Estimates from a network trained on simulations for materials that may not exist (not simulated directly)

crystal  symmetry  system  theory  result
Al2Si2SbP3  C2  -  ML-r²SCAN+rVV10 and r²SCAN  polaron-renormalized hole effective mass 0.38 m0
K7NaIr2Pt2Se4  P-3m1  -  ML-r²SCAN+rVV10  transverse elastic wave velocity vt 1.71 km s⁻¹
Ba₂SiS₄ (barium thiosilicate)  Pnma, orthorhombic  -  ML-r2SCAN  average volume per atom 26.7 A^3/atom
Rb₃P₅O₉  P31m, trigonal  -  ML-r2SCAN  mn* parallel to the (001) plane 1.40 m0
HfCrScCaO₆  P-1, triclinic  at a temperature of 300 K  ML-r²SCAN+U  phonon frequency below which 90% of the heat is carried 222 1/cm
SnK₂As₂O₆  P-3, trigonal  -  ML-r²SCAN+rVV10 and r²SCAN  polaronic binding energy of a hole 300 meV
Cr₂LaScGe₂C  Cm, monoclinic  -  ML-r2SCAN  maximum spin moment within an atomic sphere 2.18 μ_B
Ga₂Nb₅C₃  R-3m, rhombohedral  -  ML-r2SCAN  N(EF) 0.297 per eV per atom
BaSrMgMnO4  Pmn21  -  ML-r²SCANh  estimated Eg^SOC 2.63 eV
In (101)/Ba₂BiSbO₆ (0001) interface  -  -  ML-r²SCAN+rVV10  minimum atom–atom distance between film and substrate 2.27 Å
InP/Cd0.0625Mg0.9375Se on In0.9375Ga0.0625As(001)  -  -  ML-HSE06 with spin–orbit coupling  estimated band gap Eg of InP 1.08 eV
In₅Tl₆AuCs₈  R-3, rhombohedral  -  ML-r2SCAN  Debye temperature from the mean phonon frequency 125 K